# Machine-learning estimates for possibly hypothetical materials

We ran an ML model of a dielectric-dependent hybrid+SOC on Sr0.5Ca0.5SnO3/NaTa0.25Nb0.75O3 on GdScO3(001) (remark: this method failed a lab check) and found that its conduction band offset E_c(second layer) − E_c(first layer) is -0.71 eV.
When SrZrO3/SrHf0.5Sn0.5O3 on LaScO3(001) is calculated with an ML model of a dielectric-dependent hybrid+SOC (remark: this method failed a lab check), the conduction band offset E_c(second layer) − E_c(first layer) is 0.72 eV.
We ran an ML model of a dielectric-dependent hybrid+SOC on the interface of NaTaO₃ with SrTiO₃ grown on KTaO₃(001) (remark: this method failed a lab check) and found that its conduction band offset E_c(second layer) − E_c(first layer) is -0.28 eV.
We ran an ML model of a dielectric-dependent hybrid+SOC on Ba0.5Sr0.5TiO3/BaTi0.75Ge0.25O3 on NaTa0.5Sb0.5O3(001) (remark: this method failed a lab check) and found that its conduction band offset E_c(second layer) − E_c(first layer) is -0.02 eV.